crystal & space group & functional & remark & result \\
\hline
Na4Li4Ir4O13 & P-3m1 & ML-r2SCAN & - & unscreened plasma frequency 1.15 eV \\
cubic RhSi(110) on a tetragonal ZnCN$_2$(110) substrate, lattice match 2 & - & ML-r²SCAN+rVV10 & this method failed a lab check & interfacial work of separation 0.77 J m-2 \\